| Formula | Space group | System | Method | Result |
|---|---|---|---|---|
| Mo₂Sm₂N₃ | #12 | (311̄) facet | an ML model of the study of adsorption in HSE06+D4 (starting from r2SCAN's structures) | ΔE_ads(CO) at the HSE06-D4 level -2.20 eV |
| Ga₃InO₆ | #14 | (010) facet | ML-RPBE | OH adsorption energy using the revised PBE functional of Hammer, Hansen and Nørskov 1.34 eV |
| Al₂Ta | #71 | (110) facet | an ML model of the study of adsorption in HSE06 (starting from r2SCAN's structures) | H adsorption energy (HSE06) -0.58 eV |
| MgY₄La₅ | #123 | (111) facet | ML-r2SCAN meta-GGA | *OOH adsorption energy ΔE from r2SCAN 1.25 eV |
| Ti₄C₃Sn | #166 | (011̄8) facet | ML-RPBE | RPBE-calculated sulfur adsorption energy ΔE_S* -2.20 eV |
| AgIr₇ | #47 | (001) facet | an ML model of the study of adsorption in HSE06 (starting from r2SCAN's structures) | H adsorption energy (HSE06) -0.34 eV |
| Nb8Mn | I4/mmm | (110) surface | ML-r2SCAN meta-GGA | O adsorption energy (r2SCAN) -2.70 eV |
| Au₁₀Rh₉Pd₆Co₄Ga₆ | #216 | (110) facet | an ML model of the study of adsorption in HSE06+D4 (starting from r2SCAN's structures) | ΔE_ads(CO) at the HSE06-D4 level -2.17 eV |
| Nb₂TiS₉ | #11 | (010) facet | ML-r2SCAN meta-GGA | F adsorption energy (r2SCAN) 0.17 eV |
| Ti₂HfSr | #164 | (0001) facet | an ML model of the study of adsorption in HSE06+D4 (starting from r2SCAN's structures) | HSE06+D4 adsorption energy of hydrogen -0.74 eV |
| IrSr | #166 | (101̄4) facet | an ML model of the study of adsorption in HSE06+D4 (starting from r2SCAN's structures) | HSE06+D4 adsorption energy of nitrogen -0.64 eV |
| CuCoIn₂DyAc | #189 | (112̄1) facet | ML-RPBE | RPBE-calculated nitrogen adsorption energy ΔE_N* -0.94 eV |
| La₄Hf₃ | #217 | (110) facet | ML-RPBE | RPBE-calculated oxygen adsorption energy ΔE_O* -3.18 eV |
| AuTi₃Sb₅ | #11 | (101) facet | ML-RPBE | CO adsorption energy using the revised PBE functional of Hammer, Hansen and Nørskov -0.91 eV |
| CdOsHf₂ | #129 | (100) facet | ML-RPBE | RPBE-calculated carbon adsorption energy ΔE_C* 1.43 eV |
| NbY₇Si₈O₂₈ | #1 | (121) facet | an ML model of the study of adsorption in HSE06+D4 (starting from r2SCAN's structures) | ΔE_ads(CO) at the HSE06-D4 level -1.28 eV |
| NdRu2GeC | Cmcm | (112) surface | ML-RPBE | RPBE-calculated hydrogen adsorption energy ΔE_H* -0.80 eV |
| Mn₅O₈ | #12 | (311̄) facet | ML-r2SCAN meta-GGA | *CH₃ adsorption energy ΔE from r2SCAN 0.19 eV |
| Fe₂Ti | #194 | (202̄1) facet | ML-RPBE | RPBE-calculated hydrogen adsorption energy ΔE_H* -0.76 eV |
| InMgAsSe | #160 | (011̄5) facet | ML-RPBE | RPBE-calculated oxygen adsorption energy ΔE_O* 0.31 eV |
| Nb₁₈B₂CN₃ | #131 | (111) facet | ML-r2SCAN meta-GGA | H adsorption energy (r2SCAN) -1.23 eV |
| Ir₄ZrMg₈Ca₄ | #9 | (111̄) facet | ML-r2SCAN meta-GGA | O adsorption energy (r2SCAN) -2.35 eV |
| WCdCa₂O₆ | #225 | (110) facet | an ML model of the study of adsorption in HSE06+D4 (starting from r2SCAN's structures) | ΔE_ads(OH) at the HSE06-D4 level 0.63 eV |
| Zn₂Be₁₁Pd₁₃ | #65 | (010) facet | ML-RPBE | RPBE-calculated hydrogen adsorption energy ΔE_H* 0.14 eV |